Machine-learning estimates, not calculations

## antiferrodistortive strontium titanate, Fe_Sr-Ge_Ti pair
surrogate HSE06 results
remark: shallow levels aren't counted
(2+/1+) double donor level above the valence band: 0.41 eV

## 3C-silicon carbide, B_Si-K_Si pair
estimated HSE06 results
remark: shallow levels aren't counted
(1-/2-) double acceptor level above the valence band: 1.37 eV

## h-boron nitride (space group P63/mmc, no. 194), P_B-Se_N pair
ML-predicted HSE06 results
remark: shallow levels aren't counted
(0/1-) acceptor level above the valence band: 3.76 eV

## gallium arsenide (GaAs), C_Ga-Te_As pair
surrogate HSE06 results
remark: shallow levels aren't counted
(2+/0) transition level above the valence band: 0.64 eV

## sinoite (disilicon dinitride oxide), As_O-B_Si pair
ML-HSE06 results
remark: shallow levels aren't counted
(1+/0) donor level above the valence band: 1.75 eV

## monoclinic HfO2 (space group P21/c), interstitial Cu next to interstitial Li
ML-HSE06 results
remark: shallow levels aren't counted
(2+/0) transition level above the valence band: 4.52 eV

## wurtzite ZnO (space group P63mc), Fe on Zn's site next to interstitial Fe
estimated HSE06 results
remark: shallow levels aren't counted
(3+/2+) triple donor level above the valence band: 0.45 eV

## cubic diamond (carbon), Te_C-Li_i pair
ML-predicted HSE06 results
remark: shallow levels aren't counted
(1+/0) donor level above the valence band: 4 eV

## silicon (Si), Zn_Si-Cl_i pair
surrogate HSE06 results
remark: shallow levels aren't counted
(0/1-) acceptor level above the valence band: 0.48 eV

## alpha-alumina (space group R-3c, no. 167), Be_Al-Va_Al pair
ML-predicted HSE06 results
remark: shallow levels aren't counted
(2+/1+) double donor level above the valence band: 0.7 eV

## germanium (Ge), In_Ge-Mn_i pair
surrogate HSE06 results
remark: shallow levels aren't counted
(1+/0) donor level above the valence band: 0.55 eV

## cubic scandium oxide, Mg_Sc-Zn_Sc pair
ML-estimated HSE06 results
remark: shallow levels aren't counted
(1-/2-) double acceptor level above the valence band: 1.37 eV

## alpha-quartz germanium dioxide (space group P3121, no. 152), Ca_Ge-P_Ge pair
ML-HSE06 results
remark: shallow levels aren't counted
(2+/1+) double donor level above the valence band: 0.49 eV

## quartz (silica) (space group P3221, no. 154), Te_O-Cu_i pair
surrogate HSE06 results
remark: shallow levels aren't counted
(1+/1-) transition level above the valence band: 5.63 eV

## 2H-tungsten diselenide, In_W-C_i pair
surrogate HSE06 results
remark: shallow levels aren't counted
(0/1-) acceptor level above the valence band: 1.35 eV

## cubic yttrium oxide (space group Ia-3, no. 206), N_O-Na_Y pair
surrogate HSE06 results
remark: shallow levels aren't counted
(2-/3-) triple acceptor level above the valence band: 3.48 eV

## cadmium telluride (CdTe), Ag_Cd-As_Te pair
surrogate HSE06 results
remark: shallow levels aren't counted
(1-/2-) double acceptor level above the valence band: 0.69 eV

## β-silicon nitride, Va_N-Va_Si pair
ML-predicted HSE06 results
remark: shallow levels aren't counted
(1+/0) donor level above the valence band: 0.93 eV

## monoclinic gallium oxide, Va_Ga-O_i pair
surrogate HSE06 results
remark: shallow levels aren't counted
(2-/3-) triple acceptor level above the valence band: 2.91 eV

## ceria (CeO2) (space group Fm-3m), Li on Ce's site next to Ti on Ce's site
ML-HSE06 results
remark: shallow levels aren't counted
(0/1-) acceptor level above the valence band: 1.04 eV

## 2H-molybdenum disulfide, P_S-Ni_i pair
ML-HSE06 results
remark: shallow levels aren't counted
(0/1-) acceptor level above the valence band: 1.19 eV

## rutile SnO2 (space group P42/mnm), F on O's site next to S on O's site
ML-HSE06 results
remark: shallow levels aren't counted
(5+/3+) transition level above the valence band: 0.55 eV

## gallium nitride (GaN), As_N-Cr_i pair
ML-estimated HSE06 results
remark: shallow levels aren't counted
(2+/1+) double donor level above the valence band: 1.75 eV

## hexagonal lanthanum oxide, Si_La-K_i pair
estimated HSE06 results
remark: shallow levels aren't counted
(2+/0) transition level above the valence band: 4.54 eV

## CaF2 (space group Fm-3m), O on F's site next to W on Ca's site
ML-HSE06 results
remark: shallow levels aren't counted
(1-/2-) double acceptor level above the valence band: 8.67 eV

## wurtzite beryllium oxide, In_Be-Zr_Be pair
estimated HSE06 results
remark: shallow levels aren't counted
(1+/0) donor level above the valence band: 6.91 eV

## monoclinic zirconia, As_O-In_Zr pair
ML-predicted HSE06 results
remark: shallow levels aren't counted
(0/2-) transition level above the valence band: 2.71 eV

## magnesium oxide (MgO), O_Mg-Ti_Mg pair
ML-HSE06 results
remark: shallow levels aren't counted
(1+/0) donor level above the valence band: 3.83 eV

## c-indium oxide, I_O-Va_O pair
ML-estimated HSE06 results
remark: shallow levels aren't counted
(3+/2+) triple donor level above the valence band: 2.29 eV

## aluminum arsenide (AlAs), Mo_Al-H_i pair
ML-estimated HSE06 results
remark: shallow levels aren't counted
(0/1-) acceptor level above the valence band: 1.66 eV

## zinc-blende ZnS (space group F-43m, no. 216), Cd_Zn-Sn_Zn pair
ML-estimated HSE06 results
remark: shallow levels aren't counted
(2+/0) transition level above the valence band: 1.93 eV

## wurtzite AlN (space group P63mc), Be on Al's site next to interstitial Cl
ML-HSE06 results
remark: shallow levels aren't counted
(0/1-) acceptor level above the valence band: 3.96 eV